Machine-learning estimates for known or invented materials (not simulated directly)

compound, functional, remark, electron Schottky barrier [eV]
1T-TaSe₂–single-layer GaS interface, ML-r2SCAN+rVV10 with HSE06 band edges, this method failed a lab check, 1.41
VSe₂–single-layer SnS₂ interface, ML-r2SCAN+rVV10 with HSE06 band edges, this method failed a lab check, 0.35
Zn (10-10)–single-layer PtTe₂ interface, ML-r2SCAN+rVV10 with HSE06 band edges, this method failed a lab check, 0.70
Pd (111)–single-layer α-In₂Se₃ (tetrahedral In down) interface, ML-r2SCAN+rVV10 with HSE06 band edges, this method failed a lab check, 0.61
PdTe₂–single-layer GaS interface, ML-r2SCAN+rVV10 with HSE06 band edges, this method failed a lab check, 1.12
Nb₂CS₂–single-layer PtTe₂ interface, ML-r2SCAN+rVV10 with HSE06 band edges, this method failed a lab check, 1.02
Cd (10-10)–single-layer SnSe interface, ML-r2SCAN+rVV10 with HSE06 band edges, this method failed a lab check, 0.65
monolayer α-In2Se3 (tetrahedral In down) on Ni(100), ML-r2SCAN+rVV10 with HSE06 band edges, this method failed a lab check, 0.23
monolayer ZrNCl on VN(100), ML-r2SCAN+rVV10 with HSE06 band edges, this method failed a lab check, 0.09
monolayer SnO on IrO2(110), ML-r2SCAN+rVV10 with HSE06 band edges, this method failed a lab check, 2.24
TiC (100)–single-layer PtS₂ interface, ML-r2SCAN+rVV10 with HSE06 band edges, this method failed a lab check, 0.72
monolayer WSi2N4 on TiSe2, ML-r2SCAN+rVV10 with HSE06 band edges, this method failed a lab check, 2.32
Pb (111)–single-layer Bi₂Te₃ interface, ML-r2SCAN+rVV10 with HSE06 band edges, this method failed a lab check, -0.76
ZrC (100)–single-layer WSi₂N₄ interface, ML-r2SCAN+rVV10 with HSE06 band edges, this method failed a lab check, 0.73
Rh (100)–single-layer MoTe₂ interface, ML-r2SCAN+rVV10 with HSE06 band edges, this method failed a lab check, 0.79
Ti₂CCl₂–single-layer InSe interface, ML-r2SCAN+rVV10 with HSE06 band edges, this method failed a lab check, 0.70